ML estimates (not simulated directly)

With ML-HSEsol, we obtain for ScSb3S6 [P21/m] an estimated energy gap of 1.3 eV.
Calculations on the (10-1) surface of Nb2V4Zn3C3 [C2/c] with ML-DFT-PBEsol yield a WF of 4.1 eV.